compound, symmetry, system, theory, remark, result
TiHf2O6, Cmm2, O vacancy, "ML-r2SCAN, against HSE06's band edges", -, "defect's deepest level, from the nearer band edge 1.2 eV"
Ba3TiGe5N10, Amm2, -, ML-DFT-r2SCAN, -, hole polaron mass 3.6 m_e
In₃Li₈Ir, P3m1, -, ML-DFT-r2SCAN, -, Poisson ratio 0.24
ZrTi₄Au, F4̄3m, -, ML-DFT-r2SCAN, "probably metallic, and in good metals electrons carry most of the heat", minimum lattice thermal conductivity 0.83 W/(m K)
Hf₅Hg₂B₈, P3̄m1, -, ML-DFT-r2SCAN, -, states at Fermi level 0.20 per eV per atom
SrMgTi₂S₆, C2/m, -, ML-DFT-r2SCAN, -, Young's modulus 60 GPa
TlAgTe, Pnma, Ag-site Mg (Mg(Ag)), ML-DD-RSH-CAM, further charges may be stable, transition level below conduction band (+1/0) 0.0 eV
BaLa2Se4, I-42d, -, ML-r2SCAN+rVV10 and r2SCAN, -, highest polar longitudinal frequency 201 cm-1